Surrogate-model predictions

Q: What does surrogate HSE06 hybrid DFT give for a pair made of B substituting for La and a native La interstitial in hexagonal La₂O₃ in No. 164?
A: The complex binding energy (B_{La} (q = -2) + Laᵢ (q = +1) -> (B_{La}–Laᵢ) (q = -1), positive means attraction) is 2.72 eV.